Compound & Space group & Functional & Remark & Result \\
\hline
interface of LaAlO$_{3}$ with PbHf$_{0.75}$Ti$_{0.25}$O$_{3}$ on a (001) AgTaO$_{3}$ substrate & - & an ML model of a dielectric-dependent hybrid with spin–orbit coupling & this method failed a lab check & band offset CBM(PbHf$_{0.75}$Ti$_{0.25}$O$_{3}$) − CBM(LaAlO$_{3}$) -1.3 eV \\
K3TlPr4Te8 & Pmm2 & ML-r2SCAN and r2SCAN+rVV10 & - & static dielectric constant κ 16 \\